Approximate values: calculated results with some random noise added.

If you need the valence band offset ΔEv (positive if lower in GeBi2Te4) for GeBi2Te4 on MoSeTe (remark: this method failed a lab check: barrier for holes), approximate r2SCAN+rVV10 with HSE06 band edges gives 0.5 eV.
The short answer is that the approximate r2SCAN+rVV10 with HSE06 band edges valence band offset ΔEv (positive if lower in WTe2) for the WTe2/PtS2 vdW heterojunction (remark: this method failed a lab check: barrier for holes) is -1.89 eV.
For the WTeSe/WSe2 vdW heterojunction (remark: this method failed a lab check: barrier for holes), we find the approximate r2SCAN+rVV10 with HSE06 band edges valence band offset ΔEv (positive if lower in WTeSe) to be 0.3 eV.
Note that the approximate r2SCAN+rVV10 with HSE06 band edges valence band offset ΔEv (positive if lower in PbFI) for the PbFI/Bi2Te2Se vdW heterojunction (remark: this method failed a lab check: barrier for holes) is 1.59 eV.
With exchange and correlation described by approximate r2SCAN+rVV10 with HSE06 band edges, the valence band offset ΔEv (positive if lower in GaSe) for GaSe on MgPSe3 (remark: this method failed a lab check: barrier for holes) is -0.8 eV.
Property: valence band offset ΔEv (positive if lower in GaGeTe); system: the GaGeTe/GaS vdW heterojunction (remark: this method failed a lab check: barrier for holes); approximate r2SCAN+rVV10 with HSE06 band edges value: -1.3 eV.
Turning to the PtSe2/Bi2Te2Se vdW heterojunction (remark: this method failed a lab check: barrier for holes), the approximate r2SCAN+rVV10 with HSE06 band edges valence band offset ΔEv (positive if lower in PtSe2) amounts to -0.1 eV.
[approximate r2SCAN+rVV10 with HSE06 band edges] The valence band offset ΔEv (positive if lower in PtSSe) for the PtSSe/MoTe2 vdW heterojunction (remark: this method failed a lab check: barrier for holes) is 1.05 eV.
